Estimates only: a machine-learned model predicted what each named method would give, and no value below is a calculation or measurement. Some random noise has been added.

For the Nb(110)/SrO-ended SrTiO3(001) (cubic perovskite structure) junction incorporating 3/4 ML of C (remark: not checked against measurements), the relaxed separation work (lower of the values for leaving the impurity on the film or on the substrate) expected from estimated r2SCAN is about 1.11 J/m2.
Here the relaxed work of separation for rhombohedral oxyfluoride-type YOF(0001) covered first with 10.1 atoms/nm² of C and then with V(110) (remark: not checked against measurements) is given by estimated r2SCAN as 0.5 J/m².
For Mg(0001) deposited over 11.8 Cr atoms per square nanometre on rock salt-type NbC(001) (remark: not checked against measurements), the relaxed interfacial work of separation expected from estimated r2SCAN is 2.4 J/m2.
In the case of Au(111) in contact with rutile-type RuO2(110) across an interface containing 1/2 ML of Cl (remark: this method has passed no lab check, and failed one on pairs that react), the relaxed work of separation from estimated r2SCAN+rVV10 is 0.8 J/m2.
Turning to the interface between Mg(0001) and rock salt-type MgO(001) containing C at an areal density of 13.4 nm^-2 (remark: not checked against measurements), the estimated r2SCAN relaxed work of separation (impurity left on the energetically preferred surface) amounts to 0.2 J/m2.
If you need the relaxed separation work for Ni(111) in contact with baddeleyite-type ZrO2(001) across an interface containing 7.5 O atoms per square nanometre (remark: not checked against measurements), estimated r2SCAN gives 0.8 J/m2.
The estimated r2SCAN data give the impurity-modified work of separation for a film of Ag(111) on TiO2(110) (rutile structure) with an amount of Cl equivalent to 0.25 ML at the interface (remark: not checked against measurements) as 0.50 J/m2.
For Mo2C(110) (ζ-Fe2N structure) covered first with 11.7 atoms/nm² of Si and then with Al(001) (remark: this method has passed no lab check, and failed one on pairs that react), the impurity-modified work of separation at the estimated r2SCAN+rVV10 level of theory is 1.8 J/m².
Method: estimated r2SCAN; property: work of separation; structure: the Ru(0001)/YVO4(110) (zircon structure) stack with 0.81 ML of S between the layers (remark: not checked against measurements); value: 0.1 J/m².
System: a layer of Os(0001) on a substrate of C54-type TiSi2(010) with a sheet density of 1.2e15 H atoms per cm² sandwiched between them (remark: not checked against measurements); functional: estimated r2SCAN; work of separation: 2.38 J/m².
The estimated r2SCAN prediction for the work of separation of the Cu(111)/rutile-type SnO2(101) interface with 7.4 atoms of Si per square nanometre (remark: not checked against measurements) is 2.2 J/m².
